Values estimated by a neural network (not calculations).

Rb2FeO3 in Cmce by ML-r2SCAN+U → K/μ 2.32
RbGaS2 in Fd-3m by ML-r²SCAN → K/μ 2.53
AgY<sub>6</sub>S<sub>5</sub> in #8 by ML-r²SCAN → K/μ 1.82
PdVTa<sub>2</sub> in #123 by ML-r²SCAN → K/μ 3.50
In<sub>3</sub>Pt<sub>4</sub>Mg in #139 by ML-r²SCAN → K/μ 2.96
BaAg2GeO2S2 in Cm by ML-r2SCAN+rVV10 → K/μ 2.58
Zr2Li2GeSiP2 in P-4m2 by ML-r²SCAN → K/μ 1.30
Fe4MoAu3 in P4/mmm by ML-r²SCAN → K/μ 3.87